At the ML-r2SCAN+rVV10 with HSE06 band edges level, a thallium vacancy (V_{Tl}) in monoclinic TlRhO2(OH)2 in P21, #4 (remark: further charges may be stable) shows a (+/0) charge transition level above the VBM of 0.61 eV.
According to ML-r2SCAN with HSE06 band edges, selenium replacing antimony (Se_{Sb}) in tetragonal In4GeSb2Te in I-42m, #121 (remark: further charges may be stable) has a (+/0) charge transition level above the VBM of 0.37 eV.
At the ML-DFT-HSE06 level, Sb on Ga's site in K2GaSb2 in Pnma (remark: further charges may be stable) shows a (+/0) charge transition level above the VBM of 0.40 eV.
According to ML-r2SCAN with HSE06 band edges, sulfur replacing oxygen (S_{O}) in tetragonal As2O5 in P41212, #92 (remark: further charges may be stable) has a (+/0) charge transition level above the VBM of 1.22 eV.
At the ML-DD-RSH-CAM level, a sulfur vacancy (V_{S}) in rhombohedral K3AsS3 in R3m, #160 (remark: further charges may be stable) shows a (+/0) charge transition level above the VBM of 2.05 eV.
According to ML-r2SCAN with HSE06 band edges, phosphorus replacing germanium (P_{Ge}) in tetragonal Be2SnGeAs4 in I-4, #82 (remark: further charges may be stable) has a (+/0) charge transition level above the VBM of 0.99 eV.
According to ML-DFT-HSE06, molybdenum replacing vanadium (Mo_{V}) in monoclinic BiMgVO5 in P21/c, #14 (remark: further charges may be stable) has a (+/0) charge transition level above the VBM of 3.28 eV.
At the ML-r2SCAN with HSE06 band edges level, antisite selenium on the arsenic sublattice (Se_{As}) in rhombohedral CdAlAsSe in R3m, #160 (remark: further charges may be stable) shows a (+/0) charge transition level above the VBM of 2.02 eV.
At the ML-r2SCAN with HSE06 band edges level, nitrogen replacing oxygen (N_{O}) in monoclinic Li2O2 in C2/m, #12 (remark: further charges may be stable) shows a (+/0) charge transition level above the VBM of 1.23 eV.
According to ML-DFT-HSE06, interstitial H in Hf15NbO32 in P1 (remark: further charges may be stable) has a (+/0) charge transition level above the VBM of 1.70 eV.
At the ML-r2SCAN+rVV10 with HSE06 band edges level, fluorine replacing selenium (F_{Se}) in orthorhombic CuP2Se in Pbca, #61 (remark: further charges may be stable) shows a (+/0) charge transition level above the VBM of 0.38 eV.
At the ML-DFT-HSE06 level, antisite sulfur on the cadmium sublattice (S_{Cd}) in tetragonal CdAl2S4 in I-4, #82 (remark: further charges may be stable) shows a (+/0) charge transition level above the VBM of 0.95 eV.
According to ML-DFT-HSE06, Fe on Y's site in Y3CuO6 in P-1 (remark: further charges may be stable) has a (+/0) charge transition level above the VBM of 0.27 eV.
At the ML-r2SCAN with HSE06 band edges level, strontium replacing silver (Sr_{Ag}) in tetragonal Ag2MgSnS4 in I-4, #82 (remark: further charges may be stable) shows a (+/0) charge transition level above the VBM of 1.88 eV.
At the ML-DFT-HSE06 level, nitrogen replacing carbon (N_{C}) in tetragonal PbSiC2 in I-42d, #122 (remark: further charges may be stable) shows a (+/0) charge transition level above the VBM of 1.70 eV.
At the ML-r2SCAN with HSE06 band edges level, sulfur replacing nitrogen (S_{N}) in triclinic ZnCdPtC5N6 in P-1, #2 (remark: further charges may be stable) shows a (+/0) charge transition level above the VBM of 2.29 eV.